Machine-learning estimates, not calculations

At the ML-HSE06 level, a copper interstitial defect next to a substitutional gold atom (Cu_i–Au_Si) in diamond cubic Si (remark: shallow levels aren't counted) shows a transition level above valence band (+1/0) of 0.31 eV.

At the ML-estimated HSE06 level, niobium replacing aluminum next to cadmium replacing aluminum (NbAl–CdAl) in α-Al2O3 (#167) (remark: shallow levels aren't counted) shows a transition level above valence band (-1/-2) of 7.44 eV.

At the ML-estimated HSE06 level, interstitial Be next to interstitial Li in wurtzite GaN (P63mc) (remark: shallow levels aren't counted) shows a transition level above valence band (+3/+1) of 2.88 eV.

At the ML-estimated HSE06 level, an iron interstitial defect next to germanium replacing indium (Fe_i–Ge_In) in bixbyite In2O3 (remark: shallow levels aren't counted) shows a transition level above valence band (+2/+1) of 2.22 eV.

According to ML-HSE06, tungsten replacing zirconium next to carbon replacing zirconium (WZr–CZr) in HfZrO4 (#7) (alloy in an ordered configuration) (remark: shallow levels aren't counted) has a transition level above valence band (+4/+3) of 0.43 eV.

According to ML-estimated HSE06, I on O's site next to Mn on Hf's site in monoclinic HfO2 (P21/c) (remark: shallow levels aren't counted) has a transition level above valence band (+6/+4) of 0.5 eV.

According to surrogate HSE06, a vacancy next to a substitutional copper atom (VGe–CuGe) in diamond-cubic Ge (#227) (remark: shallow levels aren't counted) has a transition level above valence band (-2/-3) of 0.62 eV.

According to ML-estimated HSE06, chlorine replacing oxygen next to calcium replacing scandium (ClO–CaSc) in cubic Sc2O3 (remark: shallow levels aren't counted) has a transition level above valence band (+2/+1) of 0.6 eV.

At the surrogate HSE06 level, F on Si's site next to interstitial C in 4H-SiC (P63mc) (remark: shallow levels aren't counted) shows a transition level above valence band (+1/0) of 1.61 eV.

At the surrogate HSE06 level, niobium replacing silicon next to germanium replacing silicon (NbSi–GeSi) in beta-Si3N4 (remark: shallow levels aren't counted) shows a transition level above valence band (-2/-3) of 5.32 eV.

At the surrogate HSE06 level, Cl on Te's site next to Ge on Zn's site in ZnTe (F-43m) (remark: shallow levels aren't counted) shows a transition level above valence band (+1/-1) of 1.78 eV.

According to ML-HSE06, titanium replacing aluminum next to strontium replacing aluminum (TiAl–SrAl) in 2H-AlN (remark: shallow levels aren't counted) has a transition level above valence band (+2/+1) of 0.31 eV.

According to estimated HSE06, an aluminum vacancy next to copper replacing aluminum (VAl–CuAl) in zinc-blende AlAs (#216) (remark: shallow levels aren't counted) has a transition level above valence band (-2/-3) of 1.43 eV.

At the estimated HSE06 level, a nickel interstitial defect next to nitrogen replacing oxygen (Ni_i–N_O) in C-type Y2O3 (remark: shallow levels aren't counted) shows a transition level above valence band (+6/+5) of 0.49 eV.

According to ML-predicted HSE06, an oxygen vacancy next to beryllium replacing zirconium (VO–BeZr) in m-ZrO2 (remark: shallow levels aren't counted) has a transition level above valence band (+2/0) of 1.17 eV.

According to ML-HSE06, lithium replacing gallium next to arsenic replacing oxygen (LiGa–AsO) in beta-Ga2O3 (#12) (remark: shallow levels aren't counted) has a transition level above valence band (+5/+4) of 1.3 eV.

At the ML-predicted HSE06 level, Sn on Si's site next to Sn on Si's site in α-quartz SiO2 (P3221) (remark: shallow levels aren't counted) shows a transition level above valence band (+1/0) of 0.06 eV.

According to ML-predicted HSE06, aluminum replacing germanium next to silver replacing germanium (AlGe–AgGe) in rutile GeO2 (remark: shallow levels aren't counted) has a transition level above valence band (0/-1) of 0.82 eV.

According to ML-estimated HSE06, Sr on W's site next to Zr on W's site in 2H-WS2 (P63/mmc) (remark: shallow levels aren't counted) has a transition level above valence band (0/-1) of 0.27 eV.

According to ML-HSE06, a vacancy of C next to interstitial Mn in C (Fd-3m) (remark: shallow levels aren't counted) has a transition level above valence band (-1/-2) of 5.05 eV.

According to surrogate HSE06, B on La's site next to In on La's site in hexagonal La2O3 (P-3m1) (remark: shallow levels aren't counted) has a transition level above valence band (0/-2) of 4.56 eV.

At the estimated HSE06 level, a beryllium vacancy next to lithium replacing beryllium (VBe–LiBe) in wurtzite BeO (remark: shallow levels aren't counted) shows a transition level above valence band (0/-1) of 1.71 eV.

At the ML-predicted HSE06 level, sulfur replacing oxygen next to magnesium replacing titanium (SO–MgTi) in rutile TiO2 (#136) (remark: shallow levels aren't counted) shows a transition level above valence band (+4/+2) of 1.32 eV.

At the ML-HSE06 level, tungsten replacing tin next to nitrogen replacing oxygen (WSn–NO) in rutile SnO2 (remark: shallow levels aren't counted) shows a transition level above valence band (+5/+2) of 0.21 eV.